amorphous Al53Si38La9 oxide by ML-DFT-HSE06 (remark: a learned potential made the glass) → estimated E$_g$ (with band tails) 5.6 eV
Ni3Ir2Zn4GdSb (Cmmm) by ML-DFT-r2SCAN → compression modulus 151 GPa
Ge23MoAs16N16 (R3) by ML-DFT-r2SCAN → compression modulus 65 GPa
trigonal InSiTe$_3$(0001)/InSe(0001) (P6$_3$/mmc) interface by ML-r2SCAN+rVV10 with HSE06 band edges → VBM of InSiTe$_3$ relative to InSe 0.2 eV
interface between Cu(111) and LiF(001) by ML-r2SCAN+rVV10 (remark: this method failed a lab check) → reversible work per unit area to separate the interface into two free surfaces 0.4 J/m²
face-centered cubic Ag(111)/tetragonal ZnGeP$_2$(101) stack by ML-r2SCAN+rVV10 with HSE06 band edges (remark: this method failed a lab check) → Φ$_{Bn}$ 1.2 eV
Mg3BaSe4 (P-43m), (100) surface, from the bulk band edges by ML-r2SCAN+rVV10 → IP 5.5 eV
Co$_4$TiGeO$_8$ (Cc, no. 9) by ML-r2SCAN+U and HSE06 → ε$_∞$ 4.5
Sr0.5Pb0.5ZrO3/KNbO3 on KNbO3(001) by an ML model of a dielectric-dependent hybrid + SOC (remark: this method failed a lab check) → CBM of KNbO$_3$ relative to Sr$_{0.5}$Pb$_{0.5}$ZrO$_3$ -2.1 eV
K$_5$EuTaP$_4$ (Cc, no. 9) by ML-r2SCAN and r2SCAN+rVV10 → ε$_∞$ 5.6
amorphous La57Hf36Al7 oxynitride with 13% N by ML-DFT-r2SCAN (remark: a learned potential made the glass) → static relative permittivity ε$_r$ 23
Zn$_2$Al$_2$Se$_5$ (R3m, no. 160) by ML-r2SCAN+rVV10 → hole effective mass 0.9 m_0
a-Ge$_{11}$As$_{22}$Sb$_{24}$S$_{43}$ by an ML model of a learned potential → density 4.0 g/cm3
Sc$_6$CrTe$_2$ (P$\bar{6}$2m, no. 189) by ML-DFT-r2SCAN → ω$_p$ 1.6 eV
Bi$_2$Gd$_4$O$_9$ (Pbam, no. 55), Bi–Gd antisite pair, charge: 0 by ML-r2SCAN+U → formation energy of a close antisite pair 1.2 eV
R3m GeTe(11-20) on F-43m BeS(100), fit 3 by ML-r2SCAN+rVV10 (remark: this method failed a lab check) → work per unit area to separate the interface into two free surfaces 0.5 J/m²
monoclinic TaAs$_2$(10$\bar{1}$)/columbite MgNb$_2$O$_6$(100) stack, lattice match 2 by ML-r2SCAN+rVV10 with HSE06 band edges (remark: this method failed a lab check) → Φ$_{Bn}$ 2.8 eV
amorphous Zn43Ga24Zr20Sn13 oxide by ML-r2SCAN+rVV10 (remark: a learned potential made the glass) → Young modulus 112 GPa
SrLa2S2F4 (I4/mmm), (001) surface by ML-DFT-r2SCAN → IP 6.6 eV
Ca2TeF2 (I4/mmm) by ML-DFT-r2SCAN → hole effective mass 0.6 m_0
Tl$_2$Ba$_3$O$_6$ (I4/mmm, no. 139) by ML-r2SCAN+rVV10 → estimated energy band gap 0.2 eV
HfO$_2$ covered by SrBa by ML-DFT-r2SCAN (remark: a learned potential made the glass; this method failed a lab check) → EWF 3.2 eV
NaAlSi$_2$O$_6$ (C2/c, no. 15), neutral oxygen-site vacancy, O-rich by ML-r2SCAN+U → E$_{form}$ 6.2 eV
Ta$_{69}$Zr$_9$B$_{22}$ metallic glass by ML-DFT-r2SCAN (remark: a learned potential made the glass) → density 14.0 g/cm3
MnGa$_3$Sb$_4$ (I$\bar{4}$2m, no. 121) by ML-DFT-r2SCAN → compression modulus 49 GPa
RbCr5O8 (C2/m) by ML-r2SCAN+U → estimated energy band gap 2.7 eV
NpB2C (R-3m), neutral Np vacancy, Np-rich by ML-DFT-r2SCAN → E$_{form}$ 4.1 eV
Nb$_2$CS$_2$/1L-ZrS$_3$ contact by ML-r2SCAN+rVV10 with HSE06 band edges (remark: this method failed a lab check) → Φ$_{Bn}$ 1.0 eV
Cu$_2$AuRh (P4/mbm, no. 127), (310) surface by ML-DFT-r2SCAN → surface formation energy 1.6 J/m²
Nb$_3$V$_4$W$_2$C$_3$ (C222$_1$, no. 20) by ML-DFT-r2SCAN → room-temperature resistivity 24 micro-ohm cm
Mg(10$\bar{1}$0)/1L-SnSe$_2$ contact by ML-r2SCAN+rVV10 with HSE06 band edges (remark: this method failed a lab check) → Φ$_{Bn}$ 0.0 eV
FrCs$_2$F$_3$ (P$\bar{3}$m1, no. 164) by ML-DFT-r2SCAN → hole effective mass 3 m_0